{"formula": "HfPd6In", "sg": "P4/mmm", "xc": "ML-DFT (r2SCAN)", "elastic stiffness constant C66 [GPa]": 92.4}
{"formula": "ZnMoSe3P", "sg": "P3m1", "xc": "ML-r2SCAN+rVV10 and HSE06", "maximum thickness-mode electromechanical coupling coefficient k_t² [%]": 0.38}
{"formula": "Rh2S6O21", "sg": "P-1", "case": "(011) face", "xc": "ML-r2SCAN+rVV10", "filled surface-state level above E_v [eV]": 0.223}
{"formula": "Sc4RuRh3", "sg": "Cmcm", "xc": "ML-DFT (r2SCAN)", "E_coh per atom [eV per atom]": 5.83}